Rough figures, taken from calculations and perturbed at random.

Evaluating the Schottky barrier to the conduction band for Ge (001) covered by ScSi with approximate r2SCAN with HSE06 band edges gives about 0.59 eV.
In this work, the pairing energy (isolated defects minus complex) for neutral pair from neutral constituents for Mg at the In position neighboring Zn at the In position in zinc-blende InP at the approximate DFT-HSE06 level is 0.24 eV.
With the approximate DFT-r2SCAN functional, the metastable acceptor ionization energy (0/-) for B at the Si position neighboring N at the O position in hafnon (HfO4Si) works out to about 1.18 eV.
The approximate DFT-HSE06 pairing energy (isolated defects minus complex) for In_Ga^0 + Be_i^2+ ⇌ (In_Ga–Be_i)^2+ for In at the Ga position neighboring Be at an interstitial site in wurtzite GaN (P6_3mc) is about 0.31 eV.
Going by approximate DFT-r2SCAN, the grain boundary segregation free energy for Pb in W at 650 K should be about -2.45 eV.
Modelling O-terminated diamond (110) covered by CuS2 (remark: this method failed its lab check) with approximate r2SCAN with HSE06 band edges, one finds that the Schottky barrier to the valence band is about 3.42 eV.
Using approximate DFT-r2SCAN, we find that the migration barrier at least along [1 1 0] for vacancy-mediated Cl diffusion on the O sublattice in rhombohedral AlLaO3 (R-3c, q = +1) (remark: The final single points moved r2SCAN's barrier by +0.20 eV, so it depends on the k-points, or on which electronic state a run finds) is about 3.39 eV.
The short answer is that the approximate r2SCAN with HSE06 band edges Schottky barrier to the valence band for TaNi3 on GaN(000-1) (remark: this method failed its lab check) is about 2.13 eV.
When S at the O position neighboring an O vacancy in wurtzite OZn is treated with approximate DFT-HSE06, the pairing energy (isolated defects minus complex) for neutral pair from neutral constituents is 0.33 eV.
At the approximate DFT-r2SCAN level, the dopant energy at the interface relative to that in bulk GaAs for H as an interstitial at the interface of GaAs on Ge(001) (1.55×10¹⁴ per cm²) (remark: another sort of site lies lower) is -0.44 eV.
With exchange and correlation described by approximate DFT-r2SCAN, the lowest energy found at a separation of 4.21 Å relative to the nearest-neighbor pair (charge state 0) for Ga at the Mg position neighboring Na at the Mg position in rock-salt MgO is about 0.03 eV.
[approximate r2SCAN (VASP, relaxed, k points: 4)] The ΔΦ_Bn for a-Co0.50Si0.50/Si interface model 2 with P_Si in plane 4 (site 1, 4 Si in the first shell) is about -0.8 eV.
With approximate r2SCAN+rVV10 with HSE06 band edges, the conduction-band edge of MoS2 above that of phosphorene for 1L-MoS2/1L-phosphorene is about -0.2 eV.
The entry for In substituting for Ge or Si at the Ge/Si(110) heterointerface (areal density 1.59 × 10¹⁴ cm⁻²) records the approximate DFT-r2SCAN substitutional impurity energy in the first atomic plane of germanium, referenced to the principal interfacial site as 0.1 eV.
If approximate r2SCAN with HSE06 band edges is used for ZnO (10-10) covered by LaH2 (remark: this method failed its lab check), the resulting Schottky barrier to the conduction band is about -0.2 eV.
